Rough figures, taken from calculations and perturbed at random.

If approximate r²SCAN is used for the complex formed by B at the Si position and N at the O position in hafnon (hafnium(IV) silicate), the resulting metastable transition level above valence band (0/-1) is about 1.74 eV.
Density functional theory with approximate HSE06 + SOC puts the electron barrier from the first layer into the second for the Al0.3125Ga0.6875As0.125Sb0.875/Ga0.3125In0.6875As interface on a (001) Al0.0625Ga0.9375Sb substrate at about -0.7 eV.
With exchange and correlation described by approximate HSE06, the binding energy (positive if they attract) (between neutral defects) for the complex formed by B at the Si position and a C interstitial in 4H-carborundum is about 3.85 eV.
For a system consisting of the complex formed by Ga at the Al position and N at the O position in α-aluminium oxide (R-3c), the approximate r²SCAN lowest energy found relative to the nearest pair (charge -1, 3.22 Å apart) is 0.41 eV.
Next is AlGa3N4(010) [wurtzite (11-20)] with a TiS3(101) overlayer, where approximate r2SCAN+rVV10 puts the work of separation at 0.13 J/m².
The predicted metastable transition level below conduction band (+2/+1) for the complex formed by C at the O position and an O monovacancy in bixbyite indium sesquioxide (Ia-3), using approximate HSE06, is about 1.02 eV.
For AuSn on amorphous Al2O3 (remark: a learned potential made the glass), the unrelaxed work of separation expected from approximate r²SCAN is about 0.60 J/m².
For the Al-doped a-Ti0.50Si0.50/Si contact (wide sample 9, dopant on Si site 5 in plane 1, coordination: 2 Ti + 3 Si), we find the approximate HSE06 (VASP, unrelaxed) segregation energy from the bulk to be about -1.42 eV.
The approximate r2SCAN with HSE06 band edges data give the electron barrier for the Pd2As/ZnO(000-1) contact (remark: this method failed its lab check) as 1.13 eV.
In the approximate HSE06 description of the complex formed by Mg at the Hf position and an O monovacancy in ferroelectric orthorhombic hafnium dioxide (remark: the host may rearrange around Mg_Hf–v_O(+2)), the metastable transition level below conduction band (+2/+1) is 4.01 eV.
According to approximate r2SCAN+rVV10, the work of separation for ZnO(10-10) with a Zr2Si(101) overlayer (remark: this method failed a lab check: work of separation) equals 2.88 J/m².
The approximate r²SCAN value of the segregation energy (from the interior of Al0.25Ga0.75N) for Bi in place of N at the interface of Al0.25Ga0.75N on GaN(0001) (0.95×10¹⁴ per cm²) is -0.38 eV.
Based on approximate r²SCAN, the activation energy of diffusion for Ru migration by the vacancy mechanism in Mo (Im-3m, bcc, on Mo's site, paired with a vacancy of Mo) is estimated at 4.2 eV.
For the conduction offset (film less substrate) of a Ge(110)/AlP(110) stack, approximate r2SCAN+rVV10 with HSE06 band edges yields 0.68 eV.
